Estimates from a network trained on simulations for possibly hypothetical materials (not calculations)

ML-r²SCAN+rVV10 with HSE06 band edges run on rhombohedral Rb6HfTi2As6 (R3), vanadium replacing As, optimal growth conditions for forming the defect (remark: further charges may be stable) finished: formation energy with Fermi level in mid gap = 2.44 eV
ML-r2SCAN run on amorphous Zr49Ni21Ta4B26 alloy (remark: a learned potential made the glass) finished: formation energy = -0.31 eV/atom